Estimated by a model fitted to DFT

{"formula": "Ir (001)/W2C (111) interface", "xc": "ML-estimated r²SCAN+rVV10", "remark": "this method has passed no lab check, and failed one on pairs that react", "separation work [J/m2]": 4.82}
{"formula": "orthorhombic VB (010) on a wurtz-stannite Cu2HgSiS4 (010) substrate", "xc": "ML-estimated r²SCAN+rVV10", "remark": "this method failed a lab check: work of separation", "ideal work of separation (W_sep) [J/m2]": 2.12}
{"formula": "hexagonal CrSb (0001) on a trigonal CaMg2N2 (0001) substrate", "xc": "ML-estimated r²SCAN+rVV10", "remark": "this method failed a lab check: work of separation", "ideal work of separation (W_sep) [J/m2]": 1.6}
{"formula": "cubic TaN (100) on a trigonal CaI2 (0001) substrate", "xc": "ML-estimated r²SCAN+rVV10", "remark": "this method failed a lab check: work of separation", "ideal work of separation (W_sep) [J/m2]": 0.33}
{"formula": "Fm-3m Cs2TeBr6(100) on P63mc ZnO(11-20)", "xc": "ML-estimated r²SCAN+rVV10", "ideal work of separation (W_sep) [J/m2]": 0.29}
{"formula": "η′-Cu6Sn5 (110) on a fcc Al (111) substrate", "xc": "ML-estimated r²SCAN+rVV10", "ideal work of separation (W_sep) [J/m2]": 1.8}
{"formula": "cubic ZrMo2 (111) on a tetragonal CoSn2 (110) substrate", "xc": "ML-estimated r²SCAN+rVV10", "ideal work of separation (W_sep) [J/m2]": 4.28}
{"formula": "tetragonal MnF2 (100) on a trirutile MgSb2O6 (101) substrate", "xc": "ML-estimated r²SCAN+rVV10", "ideal work of separation (W_sep) [J/m2]": 1.47}
{"formula": "I4/mcm CuAl2(110) on Fm-3m Cu(111)", "xc": "ML-estimated r²SCAN+rVV10", "ideal work of separation (W_sep) [J/m2]": 2.89}
{"formula": "tetragonal Nb4O5 (100) on an orthorhombic Ag2SiO3 (010) substrate", "xc": "ML-estimated r²SCAN+rVV10", "remark": "this method failed a lab check: work of separation", "ideal work of separation (W_sep) [J/m2]": 2.42}
{"formula": "Ta(110) on LaInO3(010) (orthorhombic perovskite structure)", "xc": "ML-estimated r²SCAN+rVV10", "remark": "this method failed a lab check: a work of adhesion's change between two substrates", "separation work [J/m2]": 3.58}
{"formula": "hexagonal Hf2S (10-12) on a cubic RuSi (100) substrate", "xc": "ML-estimated r²SCAN+rVV10", "remark": "this method failed a lab check: work of separation", "ideal work of separation (W_sep) [J/m2]": 4.12}
{"formula": "hexagonal LaZn5 (0001) on an orthorhombic BaCO3 (001) substrate", "xc": "ML-estimated r²SCAN+rVV10", "remark": "this method failed a lab check: work of separation", "ideal work of separation (W_sep) [J/m2]": 0.65}
{"formula": "monoclinic Ni3Sn4 (100) on a TiO2 (112) [I4_1/amd] substrate", "xc": "ML-estimated r²SCAN+rVV10", "remark": "this method failed a lab check: work of separation", "ideal work of separation (W_sep) [J/m2]": 1.11}
{"formula": "orthorhombic Nb5B6 (010) on a hexagonal Hf (10-11) substrate", "xc": "ML-estimated r²SCAN+rVV10", "ideal work of separation (W_sep) [J/m2]": 4.56}
{"formula": "tetragonal WSi2 (110) on a zircon-type HfSiO4 (100) substrate", "xc": "ML-estimated r²SCAN+rVV10", "remark": "this method failed a lab check: work of separation", "ideal work of separation (W_sep) [J/m2]": 0.93}